Surrogate-model predictions

| crystal | method | remark | work of separation W_sep [J/m2] |
|---|---|---|---|
| CuAu(101)/Y2Si2O7(110) interface | ML-estimated r²SCAN+rVV10 | this method failed a lab check: a work of adhesion's change between two substrates | 0.89 |
| Cmcm TiSi2(021) on P6/mmm TaB2(10-11) | ML-estimated r²SCAN+rVV10 | - | 2.37 |
| Pm-3m CsPbF3(100) on Fm-3m Cs2TeBr6(100) | ML-estimated r²SCAN+rVV10 | - | 0.22 |
| hexagonal LaGa2(0001)/trigonal AgScSe2(10-10) | ML-estimated r²SCAN+rVV10 | this method failed a lab check: work of separation | 1.98 |
| rhombohedral Pt2Te3(0001)/tetragonal CaCrO4(100) | ML-estimated r²SCAN+rVV10 | this method failed a lab check: work of separation | 0.32 |
| Al(001) on PtSi(011) (MnP structure) | ML-estimated r²SCAN+rVV10 | this method has passed no lab check, and failed one on pairs that react | 2.19 |
| Os(0001)/WB(110) interface | ML-estimated r²SCAN+rVV10 | this method has passed no lab check, and failed one on pairs that react | 4.68 |
| monoclinic TaAs2(20-1)/hexagonal Lu(10-10) | ML-estimated r²SCAN+rVV10 | - | 3.21 |
| Al(111) on NbO(110) (niobium monoxide structure) | ML-estimated r²SCAN+rVV10 | this method has passed no lab check, and failed one on pairs that react | 2.93 |
| Pm-3m YbHg(110) on Fm-3m Ir(110) | ML-estimated r²SCAN+rVV10 | - | 3.47 |
| orthorhombic VB(010)/orthorhombic BaCu2Se2(100) | ML-estimated r²SCAN+rVV10 | this method failed a lab check: work of separation | 3.2 |
| cubic Pt(100)/cubic Co2MnAl(110) | ML-estimated r²SCAN+rVV10 | - | 5.06 |
| orthorhombic CrB(010)/trigonal Ta2N(0001) | ML-estimated r²SCAN+rVV10 | - | 5.81 |
| tetragonal TaRu(110)/orthorhombic AlInN2(110) [wurtzite (10-10)] | ML-estimated r²SCAN+rVV10 | this method failed a lab check: work of separation | 3.14 |
| SiC(110) [F-43m]/cubic Na3OCl(100) | ML-estimated r²SCAN+rVV10 | - | 2.54 |
| Fm-3m Rh(100) on Im-3m W(100) | ML-estimated r²SCAN+rVV10 | - | 6.01 |
| cubic Si(110)/orthorhombic ZrGeTe4(010) | ML-estimated r²SCAN+rVV10 | - | 0.8 |
| hexagonal YCo5(10-10)/orthorhombic Hf3AlN(001) | ML-estimated r²SCAN+rVV10 | - | 4.36 |
| Pt(001)/ZrO2-ended BaZrO3(001) interface | ML-estimated r²SCAN+rVV10 | this method failed a lab check: a work of adhesion's change between two substrates | 1.59 |
| Cmcm CaTi2O4(001) on P42/mnm CrO2(110) | ML-estimated r²SCAN+rVV10 | - | 2.63 |
| cubic Cs2ZrCl6(100)/orthorhombic Si2CN4(100) | ML-estimated r²SCAN+rVV10 | - | 0.19 |
| tetragonal MoSi2(001)/rhombohedral As(0001) | ML-estimated r²SCAN+rVV10 | - | 0.97 |
| cubic Al(100)/orthorhombic RbO(013) | ML-estimated r²SCAN+rVV10 | this method failed a lab check: work of separation | 0.33 |
| cubic TbHg(100)/tetragonal CaMoO4(001) | ML-estimated r²SCAN+rVV10 | this method failed a lab check: work of separation | 2.51 |